Surrogate-model predictions

{"formula": "rutile RuO2(100)/rhombohedral RbLaSe2(0001) stack", "xc": "ML-r2SCAN+rVV10", "remark": "this method failed a lab check: work of separation", "work of separation [J/m²]": 0.42}
{"formula": "P4/mmm FePt(001) on C2/m AlWO4(20-1)", "xc": "ML-r2SCAN+rVV10", "remark": "this method failed a lab check: work of separation", "work of separation [J/m²]": 1.35}
{"formula": "monoclinic HfTe3(001)/hexagonal Zn(0001) stack", "xc": "ML-r2SCAN+rVV10", "work of separation [J/m²]": 0.59}
{"formula": "hexagonal MoC(10-10)/tetragonal Hf5Te4(100) stack", "xc": "ML-r2SCAN+rVV10", "work of separation [J/m²]": 1.57}
{"formula": "B2 ErMg(110)/hexagonal La(0001) stack", "xc": "ML-r2SCAN+rVV10", "work of separation [J/m²]": 1.84}
{"formula": "bcc Cr(110)/orthorhombic BaBr2(001) stack", "xc": "ML-r2SCAN+rVV10", "remark": "this method failed a lab check: work of separation", "work of separation [J/m²]": 0.76}
{"formula": "orthorhombic MgGeN2(100)/cubic CaS(100) stack", "xc": "ML-r2SCAN+rVV10", "work of separation [J/m²]": 0.89}
{"formula": "Cmcm YSi(111) on C2/m Nb2Se(001)", "xc": "ML-r2SCAN+rVV10", "work of separation [J/m²]": 1.38}
{"formula": "Pb(111) on Ca-ended CaSnO3(010) (orthorhombic perovskite structure)", "xc": "ML-r2SCAN+rVV10", "remark": "this method failed a lab check: a work of adhesion's change between two substrates", "work of separation [J/m²]": 0.53}
{"formula": "Ru(0001)/SiO2(100) (rutile type) interface", "xc": "ML-r2SCAN+rVV10", "remark": "this method failed a lab check: a work of adhesion's change between two substrates", "work of separation [J/m²]": 0.48}
{"formula": "hexagonal Ni3N(0001)/bcc W(110) stack", "xc": "ML-r2SCAN+rVV10", "work of separation [J/m²]": 5.67}
{"formula": "Ba(110)/HfO2(210) (polar orthorhombic hafnia type) interface", "xc": "ML-r2SCAN+rVV10", "remark": "this method failed a lab check: a work of adhesion's change between two substrates", "work of separation [J/m²]": 1.33}
{"formula": "D0a TaNi3(001)/CsCl-type NdCd(110) stack", "xc": "ML-r2SCAN+rVV10", "work of separation [J/m²]": 3.2}
{"formula": "hexagonal YGa2(10-11)/rhombohedral Ca2PI(0001) stack", "xc": "ML-r2SCAN+rVV10", "remark": "this method failed a lab check: work of separation", "work of separation [J/m²]": 0.3}
{"formula": "tetragonal NbAs(103)/cubic LaMg(100) stack", "xc": "ML-r2SCAN+rVV10", "work of separation [J/m²]": 2.36}
{"formula": "hexagonal Ti2AlC(0001)/cubic ScSe(100) stack", "xc": "ML-r2SCAN+rVV10", "work of separation [J/m²]": 2.51}
{"formula": "tetragonal Y2BiO2(001)/tetragonal ZrAl3(001) stack", "xc": "ML-r2SCAN+rVV10", "work of separation [J/m²]": 2.37}
{"formula": "orthorhombic Fe3C(010)/hexagonal TaB2(0001) stack", "xc": "ML-r2SCAN+rVV10", "work of separation [J/m²]": 5.05}
{"formula": "β-Ta2N(10-10)/hexagonal GaN(10-10) stack", "xc": "ML-r2SCAN+rVV10", "remark": "this method failed a lab check: work of separation", "work of separation [J/m²]": 3.14}
{"formula": "orthorhombic Ru2Si(100)/orthorhombic PdP2O6(210) stack", "xc": "ML-r2SCAN+rVV10", "remark": "this method failed a lab check: work of separation", "work of separation [J/m²]": 2.19}
{"formula": "hexagonal Hf5Si3(10-11)/rhombohedral NaInSe2(10-14) stack", "xc": "ML-r2SCAN+rVV10", "remark": "this method failed a lab check: work of separation", "work of separation [J/m²]": 1.92}
{"formula": "B2 HoRh(110)/hexagonal Zr5Al3C(10-10) stack", "xc": "ML-r2SCAN+rVV10", "work of separation [J/m²]": 3.08}
{"formula": "B2 HoRh(111)/tetragonal LaOCl(001) stack", "xc": "ML-r2SCAN+rVV10", "remark": "this method failed a lab check: work of separation", "work of separation [J/m²]": 0.76}
{"formula": "monoclinic NbTe2(20-1)/cubic K2Se(111) stack", "xc": "ML-r2SCAN+rVV10", "remark": "this method failed a lab check: work of separation", "work of separation [J/m²]": 0.29}
{"formula": "D03 Fe3Si(110)/orthorhombic PbZrO3(001) stack", "xc": "ML-r2SCAN+rVV10", "remark": "this method failed a lab check: work of separation", "work of separation [J/m²]": 1.81}
{"formula": "fcc Ni(110)/cubic InP(100) stack", "xc": "ML-r2SCAN+rVV10", "remark": "this method failed a lab check: work of separation", "work of separation [J/m²]": 3.14}
{"formula": "Au(111) on W5Si3(101) (W5Si3 structure)", "xc": "ML-r2SCAN+rVV10", "remark": "this method has passed no lab check, and failed one on pairs that react", "work of separation [J/m²]": 2.79}
{"formula": "Fm-3m YH2(111) on Imma BaAg2(121)", "xc": "ML-r2SCAN+rVV10", "work of separation [J/m²]": 0.97}
{"formula": "rhombohedral BaTiO3(11-20)/tetragonal AgInS2(110) stack", "xc": "ML-r2SCAN+rVV10", "work of separation [J/m²]": 1.09}
{"formula": "cubic LaSn3(100)/rhombohedral NaYS2(0001) stack", "xc": "ML-r2SCAN+rVV10", "remark": "this method failed a lab check: work of separation", "work of separation [J/m²]": 0.45}
{"formula": "aragonite-type LaBO3(100)/trigonal HfSe2(0001) stack", "xc": "ML-r2SCAN+rVV10", "work of separation [J/m²]": 0.36}
{"formula": "bcc W(110)/hexagonal La(0001) stack", "xc": "ML-r2SCAN+rVV10", "work of separation [J/m²]": 3.19}